Estimates, from a fitted model

Using Ga1.5Cu0.15S2.85? Its ML-estimated forbidden gap is 2.54 eV.

Using monoclinic Ba2O18V4W3 (C2/c)? Its ML-estimated forbidden gap is 1.57 eV.

Using Te2.99Bi2S0.01? Its ML-estimated forbidden gap is 0.13 eV.

Using Ag2NbS4Tl? Its ML-estimated forbidden gap is 1.85 eV.

Using Al2As4Sr3? Its ML-estimated forbidden gap is 1.69 eV.

Using Ag2Ba3O5S2Yb2? Its ML-estimated forbidden gap is 2.10 eV.

Using AgPS? Its ML-estimated forbidden gap is 0.30 eV.

Using B6O16Si2Sr3? Its ML-estimated forbidden gap is 6.61 eV.

Using BeAl0.02V1.98O6? Its ML-estimated forbidden gap is 2.53 eV.

Using As0.96P0.04I3? Its ML-estimated forbidden gap is 2.26 eV.

Using CuRb3S2? Its ML-estimated forbidden gap is 3.90 eV.

Using Mg0.92TeCd0.08? Its ML-estimated forbidden gap is 2.61 eV.